Surrogate-model predictions for possibly hypothetical materials (not simulated directly):

La2PdGa (P21/m, #11) by ML-DFT (r2SCAN) → second-order elastic constant C33 71 GPa
Bi2Se2S (R-3m, #166) by ML-r²SCAN+rVV10 → second-order elastic constant C33 37 GPa
KAm2Se6 (Immm, #71) by ML-r²SCAN+rVV10 → second-order elastic constant C33 62 GPa
BaNiAgGe2 (P4/nmm) by ML-DFT (r2SCAN) → second-order elastic constant C33 100 GPa
BaNi2F6 (P-31m) by ML-r²SCAN+U → second-order elastic constant C33 81 GPa
SrRhPdSn2 (I-4m2, #119) by ML-DFT (r2SCAN) → second-order elastic constant C33 103 GPa
Cu3TiTa3O11 (Cc) by ML-r²SCAN+U+rVV10 → second-order elastic constant C33 268 GPa
Zr6PtPd (P4/nbm, #125) by ML-DFT (r2SCAN) → second-order elastic constant C33 158 GPa
Ti3NbZn2Cu2Pt6 (P4mm, #99) by ML-DFT (r2SCAN) → second-order elastic constant C33 256 GPa
LaRuIn5 (P4/mmm) by ML-DFT (r2SCAN) → second-order elastic constant C33 128 GPa
In3TiCo4 (I4/mmm) by ML-DFT (r2SCAN) → second-order elastic constant C33 201 GPa
AsF3 (Pnma, #62) by ML-r²SCAN+rVV10 → second-order elastic constant C33 25 GPa
Ba2NiPtZn (Imm2, #44) by ML-DFT (r2SCAN) → second-order elastic constant C33 69 GPa
SrTa2Nb2O6 (P4/mmm, #123) by ML-r²SCAN+U → second-order elastic constant C33 379 GPa
NaBa2N (R3m, #160) by ML-DFT (r2SCAN) → second-order elastic constant C33 25 GPa
PtCu2Au4 (I4/mmm, #139) by ML-DFT (r2SCAN) → second-order elastic constant C33 198 GPa